Rough figures, taken from calculations and perturbed at random.

Density functional theory with approximate r2SCAN meta-GGA puts the segregation energy at the most favorable site for palladium containing dissolved zirconium at 850 kelvin at about -0.17 eV.
With the approximate HSE06 hybrid DFT functional, the E_bind for N_O (q = -1) + Zr_Al (q = +1) -> (N_O-Zr_Al) (q = 0) (energy released on pairing) for a defect pair of a substitutional N impurity at the O site and a substitutional Zr impurity at the Al site in corundum (Al2O3) works out to about 1.1 eV.
The table lists the approximate HSE06 hybrid DFT dopant energy on the Ge lattice site in the second Ge atomic layer from the interface, relative to the primary interface site for Tl in place of Ge or Si at the interface of Ge on Si(110) (1.59×10¹⁴ per cm²) as -0.03 eV.
For the band offset shift (In0.25Ga0.75N − GaN) of an interstitial chlorine atom at the interface of In0.25Ga0.75N grown on (0001)-oriented GaN (2.85×10¹⁴ per cm²), approximate HSE06 hybrid DFT yields about 1.0 eV.
With exchange and correlation described by approximate HSE06 hybrid DFT, the (+2/+1) double donor level below the conduction band for Zn on Al's site next to Zr on Al's site in alpha-Al2O3 (R-3c) is 7.84 eV.
At the approximate r2SCAN meta-GGA level, the unrelaxed work of separation for Au3Mg on a-SiO2 (remark: a learned potential made the glass) is 0.7 J m⁻².
The predicted vacancy–solute binding energy (positive values indicate attraction) for diffusion of Al-site Cu via Al vacancies in fcc Al, using approximate r2SCAN meta-GGA, is about 0.03 eV.
Our approximate r2SCAN+rVV10 with HSE06 band edges estimate of the CBO (Li3NbO4 relative to Cs2S) for the Li3NbO4 (100) (I-43m)/Cs2S (001) (Pnma) heterointerface is 0.04 eV.
If you need the E_m along [0 0 1] for interstitial Pd diffusion in α-quartz GeO2 (neutral charge state), approximate HSE06 hybrid DFT gives about 0.66 eV.
The approximate HSE06 hybrid DFT prediction for the (+3/+1) transition level below the conduction band of a defect pair of a substitutional C impurity at the O site and a substitutional F impurity at the O site in monoclinic ZrHfO4 (Pc, an ordered alloy) is about 2.92 eV.
We consider silver containing dissolved strontium at 800 kelvin, for which the approximate r2SCAN meta-GGA free energy change per solute atom on segregation from the bulk to grain boundaries is -0.9 eV.
In approximate r2SCAN meta-GGA, the segregation energy at the most favorable site associated with titanium containing dissolved germanium at 850 kelvin is -0.5 eV.
The approximate r2SCAN meta-GGA data give the segregation energy at the most favorable site for iridium containing dissolved carbon at 900 kelvin as about -1.8 eV.
The value we adopt for the approximate r2SCAN+rVV10 unrelaxed work of separation W_sep of the PtTe/1L GaS contact is about 0.77 J m⁻².
System: the KInTe2 (211) (I4/mcm)/ScN (100) (Fm-3m) heterointerface; functional: approximate r2SCAN+rVV10 with HSE06 band edges; CBO (KInTe2 relative to ScN): 0.5 eV.
Here the (0/−1) acceptor level below the conduction band for N on As's site next to Sn on Ga's site in zinc-blende GaAs (F-43m) is given by approximate HSE06 hybrid DFT as -0.02 eV.
